Rough figures, taken from calculations and perturbed at random.

The value we adopt for the approximate PBE0 pairing energy for N_O (q = -1) + Cu_i (q = +1) -> (N_O-Cu_i) (q = 0) (positive means attraction) of the Cu_i–N_O center in quartz (SiO2) (P3221, no. 154) is about 2.8 eV.
In this work, the pairing energy for E_F at the CBM (positive means attraction) for the P_Te–Ga_Cd center in zincblende CdTe at the approximate HSE level is about 0.81 eV.
Going by approximate r²SCAN, the pairing energy for In_Ga (q = 0) + Ga_i (q = +3) -> (In_Ga-Ga_i) (q = +3) (positive means attraction) for the Ga_i–In_Ga center in wurtzite GaN (P63mc, no. 186) should be about 0.42 eV.
For the Li_Mg–F_O center in cubic MgO (Fm-3m, no. 225), the approximate HSE pairing energy for E_F at midgap (positive means attraction) is 1.10 eV.
Question: For the Mg_Zn–Al_Zn center in monoclinic InGaZnO4 (P2/m, no. 10, ordered alloy), what is the pairing energy for E_F at the VBM (positive means attraction) in approximate HSE? Answer: 0.1 eV.
Approximate HSE predicts the pairing energy for La_Hf (q = 0) + Si_Hf (q = +1) -> (La_Hf-Si_Hf) (q = +1) (positive means attraction) for La on Hf's site next to Si on Hf's site in HfSiO4 (I41/amd) (remark: the host may rearrange around La_Hf–Si_Hf(+1)) to be 0.7 eV.
Going by approximate HSE, the pairing energy for Y_Al (q = 0) + Zr_Al (q = +1) -> (Y_Al-Zr_Al) (q = +1) (positive means attraction) for the Zr_Al–Y_Al center in wurtzite AlN should be about 0.07 eV.
For reference, the approximate HSE pairing energy for Mg_B (q = -1) + N_B (q = +1) -> (Mg_B-N_B) (q = 0) (positive means attraction) for the N_B–Mg_B center in h-BN is about 2.0 eV.
Based on approximate HSE, the pairing energy for Cl_O (q = +1) + V_O (q = +2) -> (Cl_O-V_O) (q = +3) (positive means attraction) for the V_O–Cl_O center in B4 ZnO is estimated at -0.78 eV.
For the Hf_Al–Ga_Al center in alpha-Al2O3 (remark: some electrons of Ga_Al–Hf_Al(-3) may be the host's own; some electrons of Ga_Al(-2) may be the host's own), the approximate PBE0 pairing energy for Ga_Al (q = -2) + Hf_Al (q = -1) -> (Ga_Al-Hf_Al) (q = -3) (positive means attraction) is 0.9 eV.
